Estimates for ideal, clean interfaces

{"compound": "Cu(110) on YN(100)", "method": "surrogate r2SCAN+rVV10", "remark": "this method failed a lab check: work of separation", "work of separation [J/m²]": 1.77}
{"compound": "YAg(110) on LaPb3(110)", "method": "surrogate r2SCAN+rVV10", "work of separation [J/m²]": 2.12}
{"compound": "Cu2ZnGeSe4(101) on CuAlSe2(101)", "method": "surrogate r2SCAN+rVV10", "work of separation [J/m²]": 1.2}
{"compound": "cubic GaN(110) on Ca4Sb2O(001)", "method": "surrogate r2SCAN+rVV10", "work of separation [J/m²]": 1.65}
{"compound": "YGa2(10-11) on Ag(110)", "method": "surrogate r2SCAN+rVV10", "work of separation [J/m²]": 2.13}
{"compound": "P4/mmm FePt(101) on P63/mmc MnTe(0001)", "method": "surrogate r2SCAN+rVV10", "remark": "this method failed a lab check: work of separation", "work of separation [J/m²]": 1.32}
{"compound": "PtSe2(0001) on Fe3Al2Si4(010)", "method": "surrogate r2SCAN+rVV10", "work of separation [J/m²]": 1.15}
{"compound": "Pm-3m YPt3(111) on P213 PtAl(111)", "method": "surrogate r2SCAN+rVV10", "work of separation [J/m²]": 3.45}